Estimates for ideal, clean interfaces

ML-r2SCAN+rVV10 run on CoSi (110)/SrMg (110) finished: work of separation W_sep = 2.26 J m⁻²
ML-r2SCAN+rVV10 run on BaMoO4 (101)/rhombohedral InSe (0001) finished: work of separation W_sep = 0.25 J m⁻²
ML-r2SCAN+rVV10 run on AlB2 (10-12)/NiAl (110) finished: work of separation W_sep = 2.68 J m⁻²
ML-r2SCAN+rVV10 run on CoSi (100)/SrMg (110) finished: work of separation W_sep = 2.2 J m⁻²
ML-r2SCAN+rVV10 run on HfH2 (101)/YNi2 (110) finished: work of separation W_sep = 3.04 J m⁻²
ML-r2SCAN+rVV10 run on SrRuO3 (010)/NbIr (101) finished: work of separation W_sep = 4.33 J m⁻²
ML-r2SCAN+rVV10 run on Cs (110)/Ta (110) finished: work of separation W_sep = 0.78 J m⁻²
ML-r2SCAN+rVV10 run on MnBi (10-10)/CuInO2 (11-20) (remark: this method failed a lab check: work of separation) finished: work of separation W_sep = 1.14 J m⁻²